an amorphous SiO2/HfO2 stack with an oxide layer whose cations are 75% calcium and 25% indium was studied in ML-r2SCAN meta-GGA (remark: a learned potential made the glass; this method failed a lab check; the HfO2 is largely crystalline), where its Vth change equals -0.73 V. Within ML-r2SCAN meta-GGA, an amorphous SiO2/HfO2 stack with an oxide layer whose cations are 75% terbium and 25% niobium (remark: a learned potential made the glass; this method failed a lab check; the HfO2 is largely crystalline) is found to have a Vth change of -0.29 V. an amorphous SiO2/HfO2 stack with an oxide layer whose cations are 75% thorium and 25% scandium was studied in ML-r2SCAN meta-GGA (remark: a learned potential made the glass; this method failed a lab check; the HfO2 is largely crystalline), where its Vth change equals -0.34 V. an amorphous SiO2/HfO2 stack with an oxide layer whose cations are 75% tantalum and 25% zirconium was studied in ML-r2SCAN meta-GGA (remark: a learned potential made the glass; this method failed a lab check; the HfO2 is largely crystalline), where its Vth change equals -0.16 V. an amorphous SiO2/HfO2 stack with an oxide layer whose cations are 75% uranium and 25% tellurium was studied in ML-r2SCAN meta-GGA (remark: a learned potential made the glass; this method failed a lab check; the HfO2 is largely crystalline), where its Vth change equals -0.39 V. Within ML-r2SCAN meta-GGA, an amorphous SiO2/HfO2 stack with an oxide layer whose cations are 75% thorium and 25% polonium (remark: a learned potential made the glass; this method failed a lab check; the HfO2 is largely crystalline) is found to have a Vth change of -0.71 V. Within ML-r2SCAN meta-GGA, an amorphous SiO2/HfO2 stack with an oxide layer whose cations are 50% thallium and 50% tungsten (remark: a learned potential made the glass; this method failed a lab check; the HfO2 is largely crystalline) is found to have a Vth change of -0.74 V. amorphous SiO2/HfO2 with an oxide layer of 50% B and 50% Nb was studied in ML-r2SCAN meta-GGA (remark: a learned potential made the glass; this method failed a lab check; the HfO2 is largely crystalline), where its Vth change equals -0.19 V.